glassy Ga14Te24S62 (at.%) was studied in ML-r²SCAN+D3 (remark: a learned potential made the glass), where its estimated bandgap without tail states equals 1.2 eV.
amorphous Sb30Ta4Se50Te16 was studied in ML-HSE (remark: a learned potential made the glass), where its estimated bandgap without tail states equals 1.5 eV.
glassy (SiO2)0.936(Ta2O5)0.064 was studied in ML-HSE (remark: a learned potential made the glass), where its estimated electronic gap counting tail states equals 5.8 eV.
Within ML-r²SCAN, amorphous Mg51Si34Sr15 oxynitride with 20% N (remark: a learned potential made the glass) is found to have an estimated electronic gap counting tail states of 3.1 eV.
Within ML-r²SCAN+D3, amorphous As27Ga8Si12Te53 (remark: a learned potential made the glass) is found to have an estimated bandgap without tail states of 1.1 eV.
glassy Ga11Sb15Se74 (at.%) was studied in ML-r²SCAN+D3 (remark: a learned potential made the glass), where its estimated bandgap without tail states equals 1.1 eV.
Within ML-HSE, glassy Ge19Si13Se68 (at.%) (remark: a learned potential made the glass) is found to have an estimated bandgap without tail states of 2.4 eV.
glassy Ge22As18Sb18Te27S15 (at.%) was studied in ML-r²SCAN+D3 (remark: a learned potential made the glass), where its estimated bandgap without tail states equals 1.1 eV.